A fitted model's guesses (not simulated directly):

compound & space group & case & theory & remark & ΔE$_f$(q = +1) with the Fermi energy at the VBM [eV] \\
\hline
Zn$_3$Se$_2$S & Cc, No. 9 & vanadium substituting for zinc, in the growth that favours it most & ML-r2SCAN+rVV10 with HSE06 band edges & further charges may be stable & -0.1 \\
Na4TaV3O12 & R3 & Na on Ta's site, in the growth that favours it most & ML-r2SCAN with HSE06 band edges & further charges may be stable & 3.7 \\